Machine-learning estimates for known or invented materials:

CdGeAsP in Cc, indium substituting for cadmium, growth conditions giving the lowest defect formation energy; ML-r2SCAN with HSE06 band edges (remark: further charges may be stable); formation energy with Fermi level in mid gap 0.21 eV
Ca7V3N9 in P21, Ca on N's site, in the growth that favours it most; ML-r2SCAN with HSE06 band edges (remark: further charges may be stable); formation energy with Fermi level in mid gap 3.25 eV
Bi4Li4S9 in Pnma, lithium vacancy, growth conditions giving the lowest defect formation energy; ML-r2SCAN with HSE06 band edges (remark: further charges may be stable); formation energy with Fermi level in mid gap 0.25 eV
Na2MnSi2O6 in Pnnm, Rh on Na's site; an ML model of the study of a defect (r2SCAN, against HSE06's band edges) (remark: further charges may be stable); defect's formation energy in mid-gap, under the growth that favours it 2.48 eV
ZrO2 in P2_1/c, thorium substituting for zirconium, growth conditions giving the lowest defect formation energy; ML-r2SCAN with HSE06 band edges (remark: further charges may be stable); formation energy with Fermi level in mid gap 0.86 eV
Cu2AsFeO4 in P-3m1, oxygen vacancy, growth conditions giving the lowest defect formation energy; ML-r2SCAN with HSE06 band edges (remark: further charges may be stable); formation energy with Fermi level in mid gap 1.85 eV
InTa3O9 in P-1, Ga on In's site, in the growth that favours it most; ML-r2SCAN with HSE06 band edges (remark: further charges may be stable); formation energy with Fermi level in mid gap 0.46 eV
CuGa2AsSe2 in I-4m2, silicon substituting for copper, growth conditions giving the lowest defect formation energy; ML-r2SCAN with HSE06 band edges (remark: further charges may be stable); formation energy with Fermi level in mid gap 1.57 eV
BaY4Si5O17 in P2_1/m, yttrium vacancy, growth conditions giving the lowest defect formation energy; ML-r2SCAN with HSE06 band edges (remark: further charges may be stable); formation energy with Fermi level in mid gap 1.89 eV
ordered Hg0.25Cd0.75S in P-43m, nitrogen substituting for sulfur; an ML model of the study of a defect (r2SCAN+rVV10, against HSE06's band edges) (remark: further charges may be stable); defect's formation energy in mid-gap, under the growth that favours it 4.16 eV
ordered Ge0.5Si0.5S2 in I-4, gallium substituting for silicon; an ML model of the study of a defect (r2SCAN, against HSE06's band edges) (remark: further charges may be stable); defect's formation energy in mid-gap, under the growth that favours it 0.29 eV
CsRbSm3InS7 in P2_13, aluminum substituting for samarium, growth conditions giving the lowest defect formation energy; ML-r2SCAN with HSE06 band edges (remark: further charges may be stable); formation energy with Fermi level in mid gap 1.08 eV
LiInO2 in R-3m, hydrogen in an interstitial position; an ML model of the study of a defect (r2SCAN, against HSE06's band edges) (remark: further charges may be stable); defect's formation energy in mid-gap, under the growth that favours it 0.20 eV
Ca4SiN4 in P21/c, Co on Ca's site, in the growth that favours it most; ML-r2SCAN with HSE06 band edges (remark: further charges may be stable); formation energy with Fermi level in mid gap 1.73 eV
CaYCuTeSe2 in Cmcm, lithium substituting for calcium, growth conditions giving the lowest defect formation energy; ML-r2SCAN+rVV10 with HSE06 band edges (remark: further charges may be stable); formation energy with Fermi level in mid gap 0.14 eV
FeSe2 in Pnnm, nitrogen substituting for selenium, growth conditions giving the lowest defect formation energy; ML-r2SCAN with HSE06 band edges (remark: further charges may be stable); formation energy with Fermi level in mid gap 4.28 eV